formula & symmetry & case & method & remark & result \\
\hline
crystalline Pd$_3$Zr gate electrode on amorphous Al$_2$O$_3$ & - & - & ML-r2SCAN meta-GGA & a learned potential made the glass & unrelaxed work of separation 2.59 J/m² \\
Ca2 K1 O4 P2 Rb1 S4 & #2 & temperature: 300 & ML-r2SCAN+rVV10 & - & mean lattice thermal conductivity with one isotope of each element at 300 K by the Boltzmann equation in r2SCAN 0.71 W/(m K) \\